Machine-learning estimates, not calculations

Compound; Symmetry; Case; Theory; Result
bixbyite In2O3; Ia-3; interstitial N next to Al on the In sublattice; surrogate HSE06; binding energy of the +3 complex 0.86 eV
anatase (TiO2); -; Mg substituting for Ti next to Fe occupying one Ti site; ML-estimated HSE06; charge-neutral pair binding energy 0.45 eV
bulk hexagonal BN; -; hafnium substituting for boron beside a carbon atom occupying a nitrogen site; estimated HSE06; E_B (neutral) 3.41 eV
zinc-blende GaP; -; complex of a single P interstitial and a single Na interstitial at nearest-neighbour separation; ML-estimated HSE06; energy released by the reaction Na_i(+1) + P_i(-1) → Na_i–P_i(0) 0.88 eV
2H-AlN; -; complex of B replacing an Al atom and an extra, interstitial Fe atom; ML-estimated HSE06; E_B (neutral) 0.8 eV
zinc-blende InP; -; nearest-neighbour pair of Ge at a site normally held by In and Cu at an interstitial site; ML-HSE06; energy lowering upon pairing, Ge_In(+1) + Cu_i(+1) → Ge_In–Cu_i(+2) -0.27 eV
β-Si3N4; -; indium replacing a silicon atom paired with zirconium substituting for silicon; ML-estimated HSE06; binding energy (positive if they attract) (Fermi level at the conduction band's bottom) -0.84 eV
diamond-cubic Ge; Fd-3m; nearest-neighbor pair of an extra, interstitial Mn atom and C at a Ge site; ML-HSE06; defect-pair binding energy for C_Ge(0) + Mn_i(+1) → C_Ge–Mn_i(+1) 0.29 eV
4H-SiC; -; substitutional magnesium on the silicon sublattice next to a F_i interstitial; ML-predicted HSE06; complex binding energy with E_F at the conduction band's bottom -0.52 eV
silicon; -; Ag on the Si site paired with a Ni_i interstitial; surrogate HSE06; Fermi-level-dependent binding energy at the conduction band's bottom 0.87 eV
HfO2; Pca21; vacant O site immediately neighbouring interstitial K; ML-predicted HSE06; binding energy, neutral complex from neutral partners 1.45 eV
wurtzite GaN; P63mc; complex of the S-on-N substitution and the Fe_i defect at nearest-neighbour separation; ML-HSE06; binding energy when E_F lies at the valence band's top -1.45 eV
wurtzite BeO; -; Ga_Be-Se_O complex; ML-predicted HSE06; binding energy at E_F = the valence band's top -1.29 eV
monoclinic ZrO2; P2_1/c; vanadium in an interstitial position adjacent to a substitutional Al impurity at the Zr site; ML-HSE06 hybrid DFT; binding energy (positive = bound) for Al_Zr^-1 + vanadium_i^+3 → (Al_Zr–vanadium_i)^+2 1.78 eV
sinoite (Si2N2O); -; Cl-on-O substitution immediately neighbouring the V_N defect; estimated HSE06; binding energy of the complex formed via Cl_O(+1) + v_N(+1) → Cl_O–v_N(+2) -0.33 eV
β-Ga2O3; -; one F atom in place of a host O atom adjacent to one Ga atom in an interstitial position; ML-predicted HSE06; fixed-charge binding energy (q = 0) 0.32 eV